Surrogate-model predictions

wurtzite AlN (space group P63mc), Ag on Al's site next to Ga on Al's site by surrogate DFT-HSE06 → Eb for Fermi level at the valence band maximum (> 0 is attractive) 0.03 eV
4H-silicon carbide, phosphorus-on-carbon substitution complexed with an interstitial iron atom (P_C–Fe_i) by surrogate DFT-HSE06 → Eb for neutral pair from neutral constituents (> 0 is attractive) 0.13 eV
beta-gallium oxide (space group C2/m, no. 12), tellurium-on-oxygen substitution complexed with a gallium interstitial (Te_O–Ga_i) by surrogate DFT-HSE06 → Eb for Te_O^{2+} + Ga_i^{3+} → (Te_O-Ga_i)^{5+} (> 0 is attractive) -1 eV
diamond cubic silicon (space group Fd-3m, no. 227), interstitial carbon atom complexed with an interstitial copper atom (C_i–Cu_i) by ML-predicted DFT-HSE06 → Eb for neutral pair from neutral constituents (> 0 is attractive) 1.4 eV
hexagonal gallium nitride, manganese-on-gallium substitution complexed with a phosphorus-on-nitrogen substitution (Mn_Ga–P_N) by ML-estimated DFT-HSE06 → Eb for Mn_Ga^{2+} + P_N^{0} → (Mn_Ga-P_N)^{2+} (> 0 is attractive) 0.84 eV
HfO2 (space group Pca21), Br on O's site next to Zr on Hf's site by ML-DFT-HSE06 → Eb for Br_O^{+} + Zr_Hf^{0} → (Br_O-Zr_Hf)^{+} (> 0 is attractive) 0.03 eV
alpha-alumina, lanthanum-on-aluminum substitution complexed with an interstitial vanadium atom by estimated DFT-HSE06 → Eb for La_Al^{0} + vanadium_i^{2+} → (La_Al-vanadium_i)^{2+} (> 0 is attractive) 0.37 eV
α-quartz silica, phosphorus-on-oxygen substitution complexed with a selenium-on-oxygen substitution (P_O–Se_O) by surrogate DFT-HSE06 → Eb for neutral pair from neutral constituents (> 0 is attractive) 0.66 eV
monoclinic zirconia (space group P21/c, no. 14), barium-on-zirconium substitution complexed with a carbon-on-zirconium substitution (Ba_Zr–C_Zr) by ML-estimated DFT-HSE06 → Eb for Fermi level at the host's own trapped hole's level (> 0 is attractive) 0.83 eV